formula, symmetry, case, theory, remark, result
In2NCl6, Fm-3m, -, ML-HSE06, -, estimated band-gap energy 1.32 eV
Al4BeK2Te8, P2_1, -, ML-r2SCAN+rVV10, -, CBM effective mass 0.63 m0
NbSnO4, Cm, H(i), "an ML model of the study of a defect (r2SCAN, against HSE06's band edges)", further charges may be stable, defect formation energy at mid-gap under the most favorable growth conditions 0.55 eV
"a-Al2O3-SiO2-MgO (27 mol% SiO2 and 14.3 mol% MgO, balance Al2O3)", -, -, ML-HSE06, a learned potential made the glass, estimated electronic gap counting tail states 5.27 eV